Properties predicted by machine learning for known or invented materials

ML-DFT (r2SCAN) run on KPt5 (space group P6/mmm, #191), (10-10)-oriented surface finished: work function = 3.17 eV
ML-DFT (r2SCAN) run on YbNi4Cd (space group F-43m, #216), (110)-oriented surface finished: work function = 3.87 eV
ML-DFT (r2SCAN) run on C15 ZrNi2, (110)-oriented surface finished: work function = 4.08 eV
ML-DFT (r2SCAN) run on Ni6CuZn5 (space group Immm, #71), (101)-oriented surface finished: work function = 4.52 eV
ML-DFT (r2SCAN) run on La6YIn (space group P4/mmm, #123), (104)-oriented surface finished: work function = 3.09 eV
ML-DFT (r2SCAN) run on V5Si (space group C2/m, #12), (11-2)-oriented surface finished: work function = 4.63 eV
ML-DFT (r2SCAN) run on BaCuZn (space group P-6m2), (11-22) surface finished: work function = 2.63 eV
ML-DFT (r2SCAN) run on PtCuBe2 (space group Fm-3m), (331) surface finished: work function = 4.77 eV
ML-DFT (r2SCAN) run on Zr5Si3 (space group P6_3/mcm, #193), (0001)-oriented surface finished: work function = 3.16 eV
ML-DFT (r2SCAN) run on MgSb3 (space group C2/m, #12), (001)-oriented surface finished: work function = 4.31 eV
ML-r2SCAN+rVV10 run on ThCu5Mn (space group Pnma), (100) surface finished: work function = 3.81 eV
ML-DFT (r2SCAN) run on SrNiPdIn5 (space group Imm2, #44), (010)-oriented surface finished: work function = 3.99 eV